Learned estimates of DFT results for known or invented materials:

| crystal | symmetry | system | functional | remark | donor level (0/+) above Ev [eV] |
|---|---|---|---|---|---|
| RbMgF3 | P63/mmc, hexagonal | O_F | ML-HSE06 hybrid DFT | further charges may be stable | 1.62 |